Within ML-r2SCAN+rVV10 with HSE06 band edges, the V_Se defect in Se4TeTi (space group P2/m) (remark: further charges may be stable) is found to have a transition level above valence band (+1/0) of 0.27 eV.
a film of ScNi2Ga on InP(100) was studied in ML-r2SCAN with HSE06 band edges (remark: this method failed a lab check), where its electron barrier equals 0.08 eV.
Within ML-HSE06 + spin-orbit coupling, Zn0.5Cd0.5Te/Al0.4375Ga0.5625As on Zn0.75Cd0.25Te(001) (remark: this method failed a lab check) is found to have a hole barrier from the first layer into the second of -0.16 eV.
Within ML-r2SCAN with HSE06 band edges, the P_Ge defect in Ag4Ge2HgS7 (space group Cc) (growth conditions most conducive to defect formation) (remark: further charges may be stable) is found to have a formation energy with Fermi level in mid gap of 0.29 eV.
Within ML-hybrid DFT (HSE06), MgSiAsP (space group I212121) is found to have an electronic permittivity of 7.97.
Within ML-r2SCAN+U, KUF6 (space group P42/m) is found to have a shear modulus of 12.4 GPa.
Within ML-DFT (r2SCAN), Au2CsZn (space group R3m) is found to have a formation energy of -0.27 eV per atom.
Hg0.625Cd0.375Te/GaSb on CdTe(001) was studied in ML-HSE06 + spin-orbit coupling (remark: this method failed a lab check), where its electron barrier from the first layer into the second equals 0.29 eV.
the CdSe1−xTex (x = 0.25)/MgSe heterojunction (substrate: InP(110)) was studied in ML-HSE06 + spin-orbit coupling (remark: this method failed a lab check), where its hole barrier from the first layer into the second equals 1.43 eV.
TlWBr6 (space group Pm) was studied in ML-hybrid DFT (HSE06), where its estimated band gap equals 0.84 eV.
The (211) surface of Rb2PaUO6 (space group Fm-3m) was studied in ML-DFT (r2SCAN), where its surface energy equals 1.03 J/m².
Within ML-DFT (r2SCAN), BaLa3SSb3 (space group P4/mmm) is found to have a formation energy of -1.69 eV per atom.
Within ML-r2SCAN+rVV10, amorphous Al61Y29Ca10 oxynitride with 17% N (remark: a learned potential made the glass) is found to have a formation energy of -3.06 eV/atom.
Within ML-r2SCAN+rVV10 with HSE06 band edges, an Amm2 KNbO3(100)/F-43m InP(100) stack, fit 2 is found to have a valence offset (film less substrate) of -2.70 eV.
Co3FeSi3 (space group C2/m) was studied in ML-DFT (r2SCAN), where its bulk modulus equals 212 GPa.
Within ML-r2SCAN+rVV10 with HSE06 band edges, the Fe(110)/1L PdSe2 contact (remark: this method failed a lab check) is found to have an electron barrier of 1.09 eV.
Li2Se4V3 (space group P1) was studied in ML-DFT (r2SCAN), where its mean lattice thermal conductivity with one isotope of each element at 300 K by the Boltzmann equation in r2SCAN equals 4.9 W/(m K).
the SrZrO3/SrxPb1−xSnO3 (x = 0.5) heterojunction (substrate: NdScO3(001)) was studied in an ML model of a dielectric-dependent hybrid + spin-orbit coupling (remark: this method failed a lab check), where its electron barrier from the first layer into the second equals -1.61 eV.
Within ML-DD-r2SCANH with spin-orbit coupling, As3BiCs20F8Po16 (space group Amm2) is found to have an estimated band gap of 1.48 eV.
Ca4ZnCuAgO7 (space group P-1) was studied in ML-hybrid DFT (HSE06), where its electronic permittivity equals 5.06.
cryolite (trisodium hexafluoroaluminate) was studied in ML-r2SCAN+U and HSE06, where its static dielectric constant equals 7.0.
BaNaO6Pt2 (space group F-43m) was studied in ML-r2SCAN+U, where its formation energy equals -1.32 eV per atom.
P21/c ZnAs2(100) deposited on Pmna PdP2O6(210) was studied in ML-r2SCAN+rVV10 (remark: this method failed a lab check), where its work of separation equals 1.11 J/m².
Within ML-r2SCAN+rVV10, Ba2Cu3S6V (space group C2/c) is found to have a mean electron effective mass of 4.3 electron masses.